Approximate values from a learned model for real and hypothetical materials.

Calculations on Sr₂CuZnFe₂F₁₄ (space group C2/c) with ML-r2SCAN+U shifted to the HSE06 gap yield an onset of direct absorption at 10 per μm of 6.80 eV.